Calculated results with some random noise added

Q: What does approximate hybrid DFT (HSE06) give for an oxygen–aluminum defect pair (O$_{N}$–Al$_{B}$) in hexagonal BN?
A: The transition level above valence band (0/-1) is 4.27 eV.

Task: estimate the approximate hybrid DFT (HSE06) result for a missing cadmium atom (V$_{Cd}$) in sphalerite-type CdTe.
Answer: transition level above valence band (0/-2) 0.82 eV

Q: What does approximate hybrid DFT (HSE06) give for Ga on Al's site next to a vacancy of Al in wurtzite AlN (P63mc) (remark: Ga_Al–v_Al can rearrange into a lower defect)?
A: The transition level above valence band (-2/-3) is 2.99 eV.